Note: every value here is a machine-learned estimate of the named method's result; none was calculated or measured. Some random noise has been added.

What does ML-HSE06 give for the binding energy (cost of moving the two defects far apart, all species neutral) of Na occupying one Zn site with one vanadium atom in an interstitial position as its nearest neighbour in ZnTe (F-43m)? 2.3 eV.
Q: What is the ML-HSE06 binding energy (cost of moving the two defects far apart, all species neutral) for the first-neighbour pair formed by the O_i defect and a single La atom replacing Zn in zinc-blende ZnS? A: 3.4 eV.
For the binding energy (neutral pair relative to its separate neutral parts, positive if bound) for the 1NN complex of Ru on the Zn sublattice with a single Ta interstitial in wurtzite ZnO, the ML-HSE06 value is about 3.4 eV.
For a single Zn atom replacing Hf next to interstitial vanadium in HfSiO4 (I41/amd), we find the ML-HSE06 pair binding energy (energy of the isolated neutral defects minus that of the neutral pair) to be 7.22 eV.
Note that the ML-HSE06 binding energy (cost of moving the two defects far apart, all species neutral) for the nearest-neighbour pair of substitutional Br on the N site and B at an interstitial site in BN (P63/mmc) is 5.5 eV.
If you need the binding energy (drop in energy from two distant neutral defects to one neutral pair) for Nb substituting for Ga paired with Br at a site normally held by P at nearest-neighbour distance in zinc-blende GaP, ML-HSE06 gives about 0.42 eV.
With the ML-HSE06 functional, the pair binding energy for substitutional Cl on the O site paired with Zn at an interstitial site at nearest-neighbour distance in θ-Al2O3 (remark: all defects neutral) works out to -1.6 eV.
The ML-HSE06 functional places the binding energy (neutral pair relative to its separate neutral parts, positive if bound) for S substituting for O in the first coordination shell of substitutional Al on the Hf site in HfZrO4 (Pc) at 1.4 eV.
In the ML-HSE06 description of a defect pair in zinc-blende InP with the C_In substitutional defect next to Nb at an interstitial site (remark: all defects neutral), the defect-defect binding energy is about 3.73 eV.
Question: For a vacant Ti site in the first coordination shell of N at an interstitial site in tetragonal SrTiO3, what is the pair dissociation energy (energy needed to split the neutral pair into isolated neutral defects) in ML-HSE06? Answer: 3.42 eV.
If you need the neutral-state binding energy for the Te_S substitutional defect adjacent to a vacancy left by a missing W atom in monolayer WS2, ML-HSE06 gives 1.34 eV.
Within ML-HSE06, the pairing energy (isolated neutral defects minus neutral pair, positive if bound) for a single Zn adatom and one Nb atom adsorbed on the sheet in adjacent positions in the monolayer WS2 lattice comes to 1.3 eV.
If ML-HSE06 is used for the first-neighbour pair formed by an extra Ti atom between lattice sites and the Si-on-O substitution in anatase TiO2, the resulting binding energy (energy released when two neutral defects form a neutral pair) is 0.0 eV.
For a pair of adjacent defects in GaN comprising the O interstitial and the Sb-on-N substitution, the ML-HSE06 defect-pair binding energy (all species neutral, positive for attraction) is 1.6 eV.
ML-HSE06 puts the pair binding energy (neutral charge states, negative if unbound) for Zr at an interstitial site adjacent to Pt substituting for Si in SiC (P63mc) at about 5.1 eV.
For one Pd atom in an interstitial position adjacent to the Nb-on-La substitution in hexagonal La2O3 (remark: all defects neutral), the binding energy expected from ML-HSE06 is 1.13 eV.
